compound	space group	functional	remark	result
amorphous As6Si94	-	ML-r²SCAN+rVV10	a learned potential made the glass	E-modulus 95 GPa
PdSb	P63/mmc, #194	ML-PBEsol + SOC	-	bulk resistivity at room temperature 14.9 micro-ohm cm